At the ML-r2SCAN meta-GGA level, hexagonal Zr₄C₃Sn (P6₃/mmc, no. 194) shows a lowest plasmon of 18 eV.

According to ML-r2SCAN meta-GGA, monoclinic Ca₂HfSnO₆ (P2₁/c, no. 14) (at a temperature of 300 K) has a lattice thermal diffusivity of 2.3 mm²/s.

At the ML-r2SCAN+rVV10 level, HfRu(111) on a HfSi₂(001) substrate shows a shortest distance across of 2.3 Å.

At the ML-r2SCAN meta-GGA level, orthorhombic La₂CoRh (Amm2, no. 38) shows a reflectance (633 nm) of 58 %.